Calculated results with some random noise added

theta-Al2O3, empty O lattice site directly beside substitutional Si on the Al site
functional: approximate HSE06
complex binding energy with E_F at mid-gap: 0.55 eV

baddeleyite-type HfO2, Sr_Hf-Ti_Hf complex
functional: approximate HSE06
binding energy (positive if they attract) (Sr_Hf(-2) + Ti_Hf(-1) → Sr_Hf–Ti_Hf(-3)): -0.48 eV